# Learned estimates of DFT results

When Pr₄AsS₃Br₃ [R-3m] is calculated with ML-r²SCAN shifted to the HSE06 gap, the refractive index in the long-wavelength limit is 2.4.
When C₁₈H₃₆N₈O₈S₂ [P-1] is calculated with ML-r²SCAN+rVV10 shifted to the HSE06 gap, the refractive index in the long-wavelength limit is 1.7.
We ran ML-r²SCAN shifted to the HSE06 gap on Ac2SnNiO8 [P-1] and found that its refractive index in the long-wavelength limit is 2.2.
We ran ML-r²SCAN+rVV10 shifted to the HSE06 gap on C₁₃F₁₆Br₄O₃ [P-1] and found that its refractive index in the long-wavelength limit is 1.6.